Estimates for ideal, clean interfaces

{"formula": "ZrTe(11-20) deposited on TiO₂(101) (I4₁/amd)", "xc": "surrogate r2SCAN+rVV10", "remark": "this method failed a lab check: work of separation", "work of separation [J/m²]": 1.19}